# Properties predicted by machine learning for real and hypothetical materials (not calculations)

We ran ML-r²SCAN+rVV10 on R-3m Tl2O(0001) on I-42d CuBS2(103) and found that its interfacial dipole energy is -0.59 eV.